ML-r²SCAN+rVV10 predicts that elpasolite cesium sodium indium chloride has a hole density-of-states effective mass of 9.4 mₑ.
ML-r²SCAN+SOC gives triclinic C18H18Bi2Br6S4 [P-1, no. 2] a r2SCAN-calculated gap including spin-orbit effects of 1.78 eV.